Within ML-DFT-r2SCAN, Ti4CuGa3 in Pmm2 is found to have a largest atomic moment of 0.65 μB.
Within ML-DFT-r2SCAN, CoMnO3(OH) in Pmn21 is found to have a Poisson ratio of 0.261.
Within ML-DFT-r2SCAN, NbSe in I41md is found to have a Young's modulus of 206 GPa.
Within ML-r²SCAN+rVV10, monoclinic LiAlP2S6 in #15 (evaluated at temperature T = 300 K) is found to have a lattice thermal conductivity in 100 nm grains of 2.64 W/(m K).
Within ML-r²SCAN+rVV10, orthorhombic AgAsSe3 in #61 is found to have a volume of 26.5 Å³ per atom.
Within ML-DFT-r2SCAN, hexagonal NaPt3Tl4Pb in #191 is found to have a cohesive energy of 3.40 eV/atom.
Within ML-DFT-r2SCAN, rhombohedral Ca3ZnCu9NiGe6 in #160 is found to have a least unscreened plasma energy over polarisations of 2.97 eV.
Within ML-DFT-r2SCAN, rhombohedral CaPb4(PO4)6 in #148 is found to have a hole mass (in the ab plane) of 16.3 m_e.